A fitted model's guesses (not simulated directly).

With ML-r2SCAN+SOC, we obtain for C₁₆H₂₈N₂O₁₆S₂ (space group P1̄) an α (VB spin splitting) of 0.0000 eV Å.

With ML-r2SCAN+SOC, we obtain for nickel(II) diselenite (space group Pbcn) an α (VB spin splitting) of 0.0000 eV Å.

With ML-r2SCAN+SOC, we obtain for Sr₈Nb₃Tl₄Rh₃O₂₂ (space group P1̄) an α (VB spin splitting) of 0.0000 eV Å.

With ML-r2SCAN+SOC, we obtain for RbPbScCl₆ (space group P3̄1c) an α (VB spin splitting) of 0.0000 eV Å.

With ML-r2SCAN+SOC, we obtain for ZrH₁₁C₁₀O₄ (space group P1̄) an α (VB spin splitting) of 0.0000 eV Å.

With ML-r2SCAN+SOC, we obtain for La₁₀H₁₀O₁₂Zn₂ (space group P2₁/c) an α (VB spin splitting) of 0.0000 eV Å.

With ML-r2SCAN+SOC, we obtain for AlCr₃VSe₈ (space group Cm) an α (VB spin splitting) of 0.1337 eV Å.

Calculations on NaTlAl₂Cl₈ (space group R3̄) with ML-r2SCAN+SOC yield an α (VB spin splitting) of 0.0000 eV Å.

Calculations on SrScF5 (space group Immm) with ML-r2SCAN+SOC yield an α (VB spin splitting) of 0.0000 eV Å.

With ML-r2SCAN+SOC, we obtain for B46H26Br6 (space group P-1) an α (VB spin splitting) of 0.0000 eV Å.

With ML-r2SCAN+SOC, we obtain for Tl₃IrBr₃Cl₃ (space group I4mm) an α (VB spin splitting) of 0.1254 eV Å.

With ML-r2SCAN+SOC, we obtain for C₁₁H₉FN₂O₂ (space group P1̄) an α (VB spin splitting) of 0.0000 eV Å.

With ML-r2SCAN+SOC, we obtain for C15H13BrS5 (space group P-1) an α (VB spin splitting) of 0.0000 eV Å.

Calculations on Sc₂AgH₂Cl₉ (space group R3̄c) with ML-r2SCAN+SOC yield an α (VB spin splitting) of 0.0000 eV Å.

With ML-r2SCAN+SOC, we obtain for As38H34N6 (space group P-1) an α (VB spin splitting) of 0.0000 eV Å.

Calculations on K₂In₂B₂P₄O₁₆(OH)₂ (space group P1̄) with ML-r2SCAN+SOC yield an α (VB spin splitting) of 0.0000 eV Å.